Machine-learning estimates, not calculations

compound  functional  remark  result
BaO₂(001) [I4/mmm] deposited on AlNbO₄(201̄) [C2/m]  ML-predicted r2SCAN+rVV10  -  interface separation energy 0.45 J m-2
FeCo(110) [Pm3̄m] deposited on Ca₂SiO₄(100) [Pnma]  ML-predicted r2SCAN+rVV10  this method failed a lab check: work of separation  interface separation energy 0.73 J m-2
ScAl₃(100) [Pm3̄m] deposited on CdS(100) [F4̄3m]  ML-predicted r2SCAN+rVV10  this method failed a lab check: work of separation  interface separation energy 1.81 J m-2
BiOCl(001) [P4/nmm] deposited on Cu₂ZnSnSe₄(100) [I4̄]  ML-predicted r2SCAN+rVV10  -  interface separation energy 0.31 J m-2
TiRu(111) [Pm3̄m] deposited on Sm(0001) [P6₃/mmc]  ML-predicted r2SCAN+rVV10  -  interface separation energy 3.89 J m-2
P6422 TaSi2(10-10) on P63/mmc La(0001)  ML-predicted r2SCAN+rVV10  -  interface separation energy 3.05 J m-2
Be(101̄1) [P6₃/mmc] deposited on NbTe₄(111) [P4/mcc]  ML-predicted r2SCAN+rVV10  -  interface separation energy 1.22 J m-2
Al(110) [Fm3̄m] deposited on HfIr₃(111) [Pm3̄m]  ML-predicted r2SCAN+rVV10  -  interface separation energy 4.4 J m-2
Ir₄Si₅(100) [P2₁/m] deposited on GeTe(111) [Fm3̄m]  ML-predicted r2SCAN+rVV10  this method failed a lab check: work of separation  interface separation energy 1.22 J m-2
Nb₄N₅(001) [I4/m] deposited on Zr₉S₂(001) [I4₁/amd]  ML-predicted r2SCAN+rVV10  -  interface separation energy 3.46 J m-2
HfZrO₄(001) [P1̄] [baddeleyite (001)] deposited on Ga₂O₃(011̄2) [R3̄c]  ML-predicted r2SCAN+rVV10  -  interface separation energy 2.56 J m-2
Zr₃Al₃C₅(0001) [P6₃/mmc] deposited on LuS(100) [Fm3̄m]  ML-predicted r2SCAN+rVV10  -  interface separation energy 1.72 J m-2
Cmcm SrSn(001) on I4/mcm CuAl2(110)  ML-predicted r2SCAN+rVV10  -  interface separation energy 1.29 J m-2
Pbca HfO2(011) on Pbcm CaNb2O4(010)  ML-predicted r2SCAN+rVV10  -  interface separation energy 2.24 J m-2
Y₂C(0001) [R3̄m] deposited on BeO(0001)A [P6₃mc]  ML-predicted r2SCAN+rVV10  this method failed a lab check: work of separation  interface separation energy 2.37 J m-2
Cu₂O(110) [Pn3̄m] deposited on Li₂Se(110) [Fm3̄m]  ML-predicted r2SCAN+rVV10  -  interface separation energy 1.21 J m-2
Pm-3m NbIr3(100) on I-42d CuAlSe2(101)  ML-predicted r2SCAN+rVV10  this method failed a lab check: work of separation  interface separation energy 2.37 J m-2
Fm-3m Pd(110) on Pm-3m CsPbF3(110)  ML-predicted r2SCAN+rVV10  this method failed a lab check: work of separation  interface separation energy 0.92 J m-2
P6/mmm NdGa2(0001) on R-3m GaGeTe(0001)  ML-predicted r2SCAN+rVV10  this method failed a lab check: work of separation  interface separation energy 1.44 J m-2
KAuO₂(010) [Pmmm] deposited on LaOBr(001) [P4/nmm]  ML-predicted r2SCAN+rVV10  -  interface separation energy 0.19 J m-2
Pt(110) [Fm3̄m] deposited on Pt₆Si₅(001) [P2₁/m]  ML-predicted r2SCAN+rVV10  -  interface separation energy 4.54 J m-2
Os(0001) in contact with Si-terminated caesium chloride-structured RuSi(111)  ML-predicted r2SCAN+rVV10  this method has passed no lab check, and failed one on pairs that react  work of interfacial separation per unit area 4.46 J m-2
Al(001) in contact with TiSi-terminated Mn5Si3-structured Ti₅Si₃(0001)  ML-predicted r2SCAN+rVV10  this method has passed no lab check, and failed one on pairs that react  work of interfacial separation per unit area 2.42 J m-2
NiAl(111) [Pm3̄m] deposited on NiAs(101̄1) [P6₃/mmc]  ML-predicted r2SCAN+rVV10  -  interface separation energy 3.1 J m-2
NdCd(111) [Pm3̄m] deposited on BeO(0001)A [P6₃mc]  ML-predicted r2SCAN+rVV10  this method failed a lab check: work of separation  interface separation energy 2.22 J m-2
Tl(0001) in contact with aluminium diboride-structured YB₂(101̄1)  ML-predicted r2SCAN+rVV10  this method has passed no lab check, and failed one on pairs that react  work of interfacial separation per unit area 1.47 J m-2
Hf(101̄1) [P6₃/mmc] deposited on AgAlO₂(101̄0) [P6₃/mmc]  ML-predicted r2SCAN+rVV10  this method failed a lab check: work of separation  interface separation energy 3.6 J m-2
Fm-3m Al(111) on Im-3m Ra(100)  ML-predicted r2SCAN+rVV10  -  interface separation energy 0.97 J m-2
Pm-3m LiTl(100) on P4/nmm Bi2OS2(001)  ML-predicted r2SCAN+rVV10  this method failed a lab check: work of separation  interface separation energy 0.76 J m-2
P63/mmc Be(0001) on P42/mnm RuO2(101)  ML-predicted r2SCAN+rVV10  -  interface separation energy 4.14 J m-2
Fm-3m Ag(110) on P63/mcm Zr5Al3C(0001)  ML-predicted r2SCAN+rVV10  -  interface separation energy 2.61 J m-2
Sr(0001) [P6₃/mmc] deposited on Al₂O₃(0001) [R3̄c]  ML-predicted r2SCAN+rVV10  this method failed a lab check: work of separation  interface separation energy 1.89 J m-2